# Learned estimates of DFT results for known or invented materials (not simulated directly)

compound  space group  system  method  surface energy [J/m2]
Hf4Zr2Ti3Cu19  #47  (100) face  ML-DFT (r2SCAN)  1.87